* BaCoO$_2$ (C2, No. 5), K dopant on a Ba site: ML-DD-RSH-CAM (remark: further charges may be stable) (0/−) charge transition level above the VBM 1.11 eV
* Ba$_2$CaBi$_2$ (Cmc2$_1$, No. 36), K dopant on a Ba site: ML-HSE06 (remark: further charges may be stable) (0/−) charge transition level above the VBM 0.04 eV
* K$_8$Ga$_2$Fe$_2$Te$_6$S$_3$ (Fmm2, No. 42), Fe on the Te site: ML-HSE06 (remark: further charges may be stable) (0/−) charge transition level above the VBM 1.53 eV
* TlBaTiTaO$_6$ (R3m, No. 160), O self-interstitial: ML-r²SCAN with HSE06 band edges (remark: further charges may be stable) (0/−) charge transition level above the VBM 1.58 eV
* neodymium tungstate (Pbcn, No. 60), Co dopant on a Nd site: ML-HSE06 (remark: further charges may be stable; 4f levels left out) (0/−) charge transition level above the VBM 2.05 eV
* GaAl2P3 (Cc), Sr on Al's site: ML-r²SCAN with HSE06 band edges (remark: further charges may be stable) (0/−) charge transition level above the VBM 0.51 eV
* calcium metasilicate (P2$_1$/c, No. 14), Au dopant on a Ca site: ML-r²SCAN with HSE06 band edges (remark: further charges may be stable) (0/−) charge transition level above the VBM 3.00 eV
* Mg$_4$SnO$_5$ (C2/m, No. 12), C dopant on an O site: ML-r²SCAN with HSE06 band edges (remark: further charges may be stable) (0/−) charge transition level above the VBM 0.57 eV
* CsYBeF$_6$ (P2$_1$/m, No. 11), Ba dopant on a Cs site: ML-r²SCAN with HSE06 band edges (remark: further charges may be stable) (0/−) charge transition level above the VBM 8.75 eV
* Ba$_3$InSe$_4$I (I4/mcm, No. 140), Se on the I site: ML-r²SCAN+rVV10 with HSE06 band edges (remark: further charges may be stable) (0/−) charge transition level above the VBM 0.63 eV
* AgFeSbTe3 (P212121), Fe on Sb's site: ML-r²SCAN with HSE06 band edges (remark: further charges may be stable) (0/−) charge transition level above the VBM 0.34 eV
* SrBiO2Br (Cmcm), S on Bi's site: ML-r²SCAN with HSE06 band edges (remark: further charges may be stable) (0/−) charge transition level above the VBM 2.11 eV
* aluminum nitride (F$\bar{4}$3m, No. 216), S dopant on a N site: ML-HSE06 (remark: further charges may be stable) (0/−) charge transition level above the VBM 4.86 eV
* cesium scandium molybdate (P$\bar{3}$m1, No. 164), Au dopant on a Sc site: ML-DD-RSH-CAM (remark: further charges may be stable) (0/−) charge transition level above the VBM 4.05 eV
* pyrite-type platinum pernitride, O dopant on a N site: ML-r²SCAN with HSE06 band edges (remark: further charges may be stable) (0/−) charge transition level above the VBM 1.96 eV